Machine-learning estimates, not calculations

crystal & functional & ideal work of separation (W_sep) [J/m²] \\
\hline
Fm-3m Rb2TeCl6(100) on P42/mnm RuIn3(001) & surrogate r2SCAN+rVV10 & 0.34 \\